BaCu4Si3 (Cmcm) / ML-DFT (r2SCAN) / cohesive energy 4.11 eV/atom
KSnBr4 (Pm) / ML-DFT (r2SCAN) / cohesive energy 2.76 eV/atom
La2TiHgAs2O2 (P-4m2) / ML-DFT (r2SCAN) / cohesive energy 5.22 eV/atom
AgHg2CdAlSeS4 (C222_1) / ML-r2SCAN+rVV10 / cohesive energy 2.99 eV/atom
Mg6AlZn3Pt8 (Imm2) / ML-DFT (r2SCAN) / cohesive energy 4.33 eV/atom
Zn3HfO5 (R3m) / ML-DFT (r2SCAN) / cohesive energy 5.05 eV/atom
Ca2Sr2Sn3 (Cmcm) / ML-DFT (r2SCAN) / cohesive energy 3.24 eV/atom
HgScF5 (C2/c) / ML-r2SCAN+rVV10 / cohesive energy 4.48 eV/atom
C8H16N2O2S2 (P2_1/c) / ML-r2SCAN+rVV10 / cohesive energy 4.28 eV/atom
Ta8SbSe (Pmm2) / ML-DFT (r2SCAN) / cohesive energy 7.09 eV/atom
AgBiZnF6 (P-6) / ML-DFT (r2SCAN) / cohesive energy 3.65 eV/atom
K2Ga2Se3S (P21) / ML-DFT (r2SCAN) / cohesive energy 3.34 eV/atom